ML-r2SCAN meta-GGA gives CePu2O6 [P-3m1] an effective hole mass of 3.9 m_0.
ML-r2SCAN+rVV10 predicts that C4H3Cl4O4Cs [P-1] has an effective hole mass of 12.1 m_0.
ML-r2SCAN+U predicts that zinc hexafluorostannate [C2/m] has an effective hole mass of 2.55 m_0.
ML-r2SCAN meta-GGA predicts that Y3SiN4F [I4/mcm] has an effective hole mass of 0.98 m_0.
ML-r2SCAN meta-GGA gives GeTiO4 [I4_1/a] an effective hole mass of 2.59 m_0.
ML-r2SCAN+U predicts that Ce2ZnMnO6 [C2/m] has an effective hole mass of 2.98 m_0.
ML-r2SCAN meta-GGA predicts that Ca14La7TiAg7S30 [P3m1] has an effective hole mass of 1.50 m_0.
ML-r2SCAN+rVV10 gives LiIn2AsTe2 [P-4m2] an effective hole mass of 0.60 m_0.
ML-r2SCAN+U gives AlTiO6 [P-1] an effective hole mass of 5.5 m_0.
ML-r2SCAN+U gives Hf3Mg3V2In2F24 [P-1] an effective hole mass of 40 m_0.
ML-r2SCAN+rVV10 gives RbNaInBr5 [C2/c] an effective hole mass of 4.8 m_0.
ML-r2SCAN+U predicts that BaGaWO5 [C2/c] has an effective hole mass of 3.16 m_0.
ML-r2SCAN+U gives Li11Al(PO4)12 [Pm] an effective hole mass of 13.3 m_0.
ML-r2SCAN+rVV10 gives Fr4Rb2SnBr2Cl8 [Cm] an effective hole mass of 5.8 m_0.
ML-r2SCAN+rVV10 gives CsLiCl2F2 [P-1] an effective hole mass of 4.2 m_0.
ML-r2SCAN meta-GGA predicts that Y2Lu6Be2Te3O23 [P2_1/c] has an effective hole mass of 8.4 m_0.